Estimated by a model fitted to DFT

surrogate r²SCAN+rVV10 run on B2 TiRe(100)/orthorhombic calcium zirconate (010) (remark: this method failed a lab check: work of separation) finished: work of separation = 1.87 J/m²
surrogate r²SCAN+rVV10 run on hexagonal Nb₃Se₄(101̄0)/cubic Mo₃Ga(100) finished: work of separation = 2.28 J/m²